# ML estimates for possibly hypothetical materials (not simulated directly)

Calculations on Ni4In3P in Pm with ML-DFT-r2SCAN yield a formation energy of -0.3 eV/atom. With ML-DFT-HSE06, we obtain for In2Ni3O6 in No. 12 an electronic permittivity of 4.4. With ML-r2SCAN+U, with HSE06's ε∞, we obtain for Mg2CoNb2O8 in Cmce a static dielectric constant of 11. Calculations on the interface of InP with GaAsSb (Sb content 93.75%) grown on InP(001) with ML-HSE06+SOC (remark: this method failed a lab check) yield a hole barrier from the first layer into the second of -1.2 eV. With ML-DFT-r2SCAN, we obtain for the (11-2) facet of Dy4Nb4S13 in No. 2 an adsorption energy of Cl by r2SCAN of -1.4 eV. Calculations on the (101) facet of Cr2Te in No. 62 with ML-DFT-r2SCAN yield a work function of 4.0 eV. With ML-r2SCAN+rVV10, we obtain for non-crystalline Zr-Nb-Hf-O (cation ratio Zr:Nb:Hf = 77:13:10) (remark: a learned potential made the glass) a Young's modulus of 135 GPa. Calculations on CuHf2O5 in No. 2 with ML-DFT-r2SCAN yield a static dielectric constant of 17. With ML-DFT-r2SCAN, we obtain for the Rh(Cd) alloy at 400 K a free energy of segregation to grain boundaries of -0.6 eV. Calculations on Er6PbI12 in R-3 with ML-DFT-r2SCAN (remark: 4f levels left out) yield an estimated band gap of 0.4 eV. Calculations on FeOs3S4Sb4 in No. 21 with ML-r2SCANh yield a static dielectric constant of 26. Calculations on Au in Ti at 550 K with ML-DFT-r2SCAN yield a free energy of segregation to grain boundaries of -0.3 eV.